crystal  symmetry  system  functional  result
Ti₄CdN₃(101̄0) surface  No. 194  -  ML-RPBE  RPBE E_ad(OOH) 1.86 eV
Rh3GaAs2  P21/m  (001) surface  ML-DFT (r2SCAN)  H adsorption energy (r2SCAN) -0.46 eV
GaRu₂Ge(100) surface  No. 225  -  ML-RPBE  RPBE E_ad(CO) -1.63 eV
RbLiYCl5  C2/c  (100) surface  ML-BEEF-vdW, on RPBE's structures  H adsorption energy (BEEF-vdW) 1.83 eV
TlHg₂AgTe₄(103) surface  No. 121  -  ML-DFT (r2SCAN)  *HCOO adsorption energy ΔE from r2SCAN -0.56 eV
TiVWCr  Pnma  (100) surface  ML-DFT (r2SCAN)  *CH₃ adsorption energy ΔE from r2SCAN -0.42 eV
Mo₄ScC₄(110) surface  No. 87  -  an ML model of the study of adsorption in HSE06 (starting from r²SCAN's structures)  HSE06 ΔE_ads(O) -1.48 eV
NaHf3P4  Cmmm  (021) surface  an ML model of the study of adsorption in HSE06+D4 (starting from r²SCAN's structures)  N adsorption energy (HSE06+D4) 0.06 eV
diiron silicide (Fe₂Si)  No. 62  (013) surface  ML-BEEF-vdW, on RPBE's structures  H adsorption energy (BEEF-vdW) -0.60 eV
HfYbSbO₆(21̄1̄2) surface  No. 149  -  an ML model of the study of adsorption in HSE06 (starting from r²SCAN's structures)  HSE06 ΔE_ads(H) -1.40 eV
MnCuNi₉Ge₂W₂(001) surface  No. 129  -  an ML model of the study of adsorption in HSE06 (starting from r²SCAN's structures)  HSE06 ΔE_ads(H) -0.53 eV
Co₄La₁₁Ge₆(010) surface  No. 12  -  ML-RPBE  E_ads(H) from RPBE -0.81 eV